{"formula": "Li2SbMo4O14(01-12) slab", "sg": "P-3m1, No. 164", "xc": "ML-r2SCAN+rVV10", "E_surf [J/m2]": 0.52}
{"formula": "Ru3NaF3", "sg": "Im-3, No. 204", "xc": "ML-r2SCAN+rVV10", "estimated band gap E_g [eV]": 0.00}
{"formula": "ErCuGe(10-12) slab", "sg": "P6_3mc, No. 186", "xc": "ML-DFT-r2SCAN", "work function φ [eV]": 3.64}
{"formula": "hexagonal Sm(0001)/trigonal Cs2PtC2(10-10) interface", "xc": "ML-r2SCAN+rVV10", "remark": "this method failed a lab check", "interface separation energy [J/m2]": 0.34}